Machine-learning estimates, not calculations

According to ML-r2SCAN+rVV10, Cu(100) [Fm-3m] on a SrTiO3(110) [Pm-3m] substrate (remark: this method failed a lab check: work of separation) has an ideal work of separation of 1.06 J m⁻².